A fitted model's guesses for materials that may not exist

- Ca3Co (space group Pnma): ML-DFT-r2SCAN bulk modulus K 23.1 GPa
- cubic Sc6Zn16N (space group Im-3m, cubic): ML-DFT-r2SCAN bulk modulus K 94 GPa
- tetragonal B2SeS2 (space group I41md, tetragonal): ML-DFT-r2SCAN bulk modulus K 80 GPa
- cubic Co10GaB3 (space group Fm-3m, cubic): ML-DFT-PBEsol bulk modulus K 256 GPa
- monoclinic Sc6Hf4C8Ag (space group P2/m, monoclinic): ML-DFT-r2SCAN bulk modulus K 143 GPa
- trigonal Mn2Fe3Ni30O35 (space group P3, trigonal): ML-r2SCAN+U bulk modulus K 206 GPa
- tetragonal Ni8Sn3Bi9Pd4 (space group I4/mmm, tetragonal): ML-r2SCAN+rVV10 bulk modulus K 99 GPa
- orthorhombic Ge(SO3)2 (space group Pbam, orthorhombic): ML-DFT-r2SCAN bulk modulus K 51.8 GPa